Neural-network predictions for materials that may not exist (not calculations).

Compound; Theory; Remark; n-SBH [eV]
Au (100) (Fm-3m)/BaTe (100) (Fm-3m); ML-r²SCAN+rVV10 with HSE06 band edges; this method failed a lab check; 0.72
Ti (0001) (P63/mmc)/ZnCr2O4 (111) (Fd-3m), fit 3; ML-r²SCAN+rVV10 with HSE06 band edges; this method failed a lab check; 1.55